Estimates, from a fitted model

# ML-estimated Poisson ratio; ML-estimated thermal conductivity [W/(m K)]
CsRhBr4 0.29, 0.65
orthorhombic Rb3Nb5O14 (space group No. 32) 0.28, 1.51
Zr2V3C4N 0.22, 18.9
K2GeO3 0.30, 2.52
MgHfN2 0.19, 11.4
Sb2Mn(PbO3)3 0.29, 1.80
PrSb2N3 0.27, 2.86
GaPd3 0.35, 38.7
Mg0.2Pb0.8 0.36, 20.3
ReO 0.32, 36.2
Cs2WO1.87Cl4.13 0.29, 0.55
Ge2As2O 0.21, 4.44
Gd3Ta2 0.29, 7.9
Cu2Ga0.15Si0.85Se3 0.29, 1.54
BaGd2Al2O7 0.25, 2.70
Zr0.95Hf0.05N0.935 0.25, 66
Pr0.6La0.4Br3 0.31, 0.58
CsFeW2O8 0.28, 2.25
K(Mo3Se4)2 0.27, 1.63
Rh3ZnPt2 0.32, 52
Ti3AlN 0.26, 17.0
Zr0.2Hf0.8N0.91 0.26, 52
Ca3SbInO3 0.26, 2.25
Cu2As0.7P0.3 0.36, 20.2